amorphous Ga23Ge23S49Ac5 | ML-DFT-HSE06 (remark: a learned potential made the glass) | estimated E_g excluding tail states: 2.5 eV
nickel-hafnium-boron-phosphorus glass (55 at.% Ni, 15 at.% Hf, 9 at.% B and 21 at.% P) | ML-DFT-r2SCAN (remark: a learned potential made the glass) | density (d): 9.1 g/cm³
PdSe₂ monolayer in contact with RhTe₂ | ML-r²SCAN+rVV10 with HSE06 band edges (remark: this method failed a lab check) | n-type Schottky barrier: 1.2 eV
Nb₆C₅/GaSb(110) stack | ML-r²SCAN with HSE06 band edges (remark: this method failed a lab check) | n-type Schottky barrier: 0.3 eV
AlGa₄H₂₁C₉S₉ (P-1, No. 2) | ML-r²SCAN and r²SCAN+rVV10 | static ε_r: 4.5
AuLiSb (P6₃/mmc, No. 194), (10-10) surface | an ML model of the study of adsorption in HSE06+D4 (starting from r²SCAN's structures) | E_ads(H) from HSE06+D4: 0.1 eV
Na7BiO6 (R3) | ML-r²SCANh | static ε_r: 8
Sr2OsC2 (Pnma), (110) surface | ML-DFT-r2SCAN | electron work function: 2.6 eV